Neural-network predictions for known or invented materials (not simulated directly):

When the interchange of one Co atom and one As atom in tetragonal CoAs2O6 (P42/mnm) (charge: 0) is calculated with ML-r2SCAN+U, the antisite pair formation energy (nearby sites) is 1.87 eV.